Machine-learning estimates, not calculations

Formula	Functional	Remark	Interfacial work of separation [J/m²]
γ-Ni(110)/tetragonal Nb₅Si₃(110)	surrogate r2SCAN+rVV10	-	4.5
Zn(0001) bonded to α-silicon nitride-structured Si₃N₄(101̄0)	surrogate r2SCAN+rVV10	this method failed its lab check	1.7
rhombohedral MgPSe₃(0001)/cubic Ge(111)	surrogate r2SCAN+rVV10	-	0.4
TaN(101̄0) [P6̄2m]/A-Nd₂O₃(0001)	surrogate r2SCAN+rVV10	this method failed a lab check: work of separation	2.4
cubic VH₂(111)/trigonal La₂O₃(0001)	surrogate r2SCAN+rVV10	this method failed a lab check: work of separation	0.9
orthorhombic PtSi(100)/tetragonal MnF₂(101)	surrogate r2SCAN+rVV10	this method failed a lab check: work of separation	0.9
rhombohedral Bi(0001)/rhombohedral CaSnF₆(011̄2)	surrogate r2SCAN+rVV10	this method failed a lab check: work of separation	0.3
zircon-type ThSiO₄(100)/trigonal SnS₂(0001)	surrogate r2SCAN+rVV10	-	0.4
cubic ScSe(100)/trigonal Er₂O₂Se(011̄1)	surrogate r2SCAN+rVV10	this method failed a lab check: work of separation	1.2
I41/amd Mo2N(100) on Fm-3m Ca(110)	surrogate r2SCAN+rVV10	-	1.7
hexagonal Ti₃Se₄(101̄0)/B2 TbZn(110)	surrogate r2SCAN+rVV10	-	2
cubic TaIr₃(100)/α-Li₂O(111)	surrogate r2SCAN+rVV10	this method failed a lab check: work of separation	1.5